Predictions of a model fitted to DFT for materials that may not exist.

At the ML-DFT-r2SCAN level, Zr4N3S (P63/mmc) shows an interband ε2 at 5 eV of 4.88.